Li8V7AsO24 (P2); ML-r²SCAN (remark: without LO-TO splitting); top zone-centre optical mode: 999 cm-1
Sr7Tl3Pd2 (I4/mmm, no. 139); ML-r²SCAN+rVV10 (remark: without LO-TO splitting); top zone-centre optical mode: 150 cm-1